Machine-learning estimates, not calculations

formula; theory; remark; work of separation [J/m²]
hexagonal Mg(0001) covered by cubic V3Sn(110); ML-estimated r2SCAN+rVV10; -; 2.6
Pm-3m MgPd(110) on P63/mmc Re(10-10); ML-estimated r2SCAN+rVV10; -; 3.35
tetragonal Ni3P(110) covered by marcasite-type NiSb2(010); ML-estimated r2SCAN+rVV10; -; 1.68
Cr(110) on a NiSi2(111) (fluorite type) substrate; ML-estimated r2SCAN+rVV10; this method has passed no lab check, and failed one on pairs that react; 3.53
CsCl-type TmTl(110) covered by bcc Nb(100); ML-estimated r2SCAN+rVV10; -; 2.71
tetragonal PbTiO3(100) covered by perovskite PrScO3(001); ML-estimated r2SCAN+rVV10; -; 1.97
cubic NdSe(100) covered by hexagonal Pm(0001); ML-estimated r2SCAN+rVV10; -; 1.47
orthorhombic Ti3B4(001) covered by L12 ThRh3(111); ML-estimated r2SCAN+rVV10; -; 3.95